Estimated by a model fitted to DFT

1. Nb2C(201) [Pnma] on a TcP3(100) [Pnma] substrate: surrogate r2SCAN+rVV10 (remark: this method failed a lab check: work of separation) interfacial work of separation 3.3 J/m^2
2. DyH2(111) [Fm-3m] on a NbN(10-10) [P-6m2] substrate: surrogate r2SCAN+rVV10 interfacial work of separation 2.3 J/m^2
3. Cu2GeTe3(010) [Imm2] on a Ti2Se(100) [Pnnm] substrate: surrogate r2SCAN+rVV10 interfacial work of separation 2.2 J/m^2
4. MoC(10-10) [P-6m2] on a Cu2CdSnS4(001) [I-42m] substrate: surrogate r2SCAN+rVV10 (remark: this method failed a lab check: work of separation) interfacial work of separation 1.3 J/m^2
5. WB(001) [I4_1/amd] on an InAs(110) [F-43m] substrate: surrogate r2SCAN+rVV10 (remark: this method failed a lab check: work of separation) interfacial work of separation 1.5 J/m^2
6. NbSi2(0001) [P6_222] on a Zr3O(0001) [R-3c] substrate: surrogate r2SCAN+rVV10 interfacial work of separation 4.3 J/m^2
7. Fm-3m Ir(100) on P63/mmc ZrNi3(0001): surrogate r2SCAN+rVV10 interfacial work of separation 5.4 J/m^2
8. ZrRu(111) [Pm-3m] on a WS2(0001) [P6_3/mmc] substrate: surrogate r2SCAN+rVV10 (remark: this method failed a lab check: work of separation) interfacial work of separation 1.6 J/m^2
9. F-43m GaAs(110) on F-43m BP(110): surrogate r2SCAN+rVV10 interfacial work of separation 1.5 J/m^2
10. Pt(111) on HfN(110) (rock salt structure): surrogate r2SCAN+rVV10 (remark: this method has passed no lab check, and failed one on pairs that react) interfacial work of separation 4.4 J/m^2
11. TbAs(100) [Fm-3m] on a MoSi2(101) [I4/mmm] substrate: surrogate r2SCAN+rVV10 interfacial work of separation 1.7 J/m^2
12. LiOH(001) [P4/nmm] on a Ga2O3(0001) [R-3c] substrate: surrogate r2SCAN+rVV10 interfacial work of separation 0.8 J/m^2